Calculated results with some random noise added

At the approximate HSE06 level, Al substituting for Hf and the Sc-on-Hf substitution side by side in HfO2 (space group Pca21) (remark: the host may rearrange around Al_Hf–Sc_Hf(0)) shows a binding energy for Al_Hf(0) + Sc_Hf(0) → Al_Hf–Sc_Hf(0) of 1.65 eV. According to approximate HSE06, the nearest-neighbour configuration of a single C atom replacing Si and one S atom in place of a host O atom in low quartz (SiO2) (remark: C_Si–S_O can rearrange into a lower defect) has a binding energy (positive if they attract) (C_Si(0) + S_O(0) → C_Si–S_O(0)) of 0.73 eV. According to approximate HSE06, Sr at a Hf site beside a Sc_Hf substitution in HfZrO4 (space group Pc) (an ordered alloy) has a fixed-charge binding energy (q = -1) of 0.13 eV. According to approximate HSE06, a complex of the C vacancy and a missing Si atom in 3C-SiC (space group F-43m) (remark: v_Si can rearrange into a lower defect) has a binding energy of the complex formed via v_C(0) + v_Si(-1) → v_C–v_Si(-1) of 3.54 eV. According to approximate HSE06, a nearest-neighbor pair of silicon on the gallium site and an iron atom occupying a gallium site in β-Ga2O3 (space group C2/m) has an association energy for Fe_Ga(0) + Si_Ga(+1) → Fe_Ga–Si_Ga(+1) of 0 eV. At the approximate HSE06 level, the 1NN complex of an extra Cl atom between lattice sites with a single Se atom replacing Si in silicon shows a binding energy (positive if they attract) (Fermi level at the valence band's top) of -0.17 eV. At the approximate HSE06 level, Ga on As's site next to Te on As's site in zinc-blende GaAs shows a binding energy of the pair in charge state +1 of 0.33 eV. At the approximate HSE06 level, one Fe atom in place of a host Ga atom and a vacant Ga site on neighbouring sites in wurtzite GaN shows a binding energy (positive if they attract) (Fe_Ga(0) + v_Ga(+1) → Fe_Ga–v_Ga(+1)) of 0.28 eV. According to approximate HSE06, a nearest-neighbor pair of a H atom at an interstitial site and a missing La atom in hexagonal La2O3 has an association energy for v_La(-3) + H_i(-1) → v_La–H_i(-4) of -0.61 eV.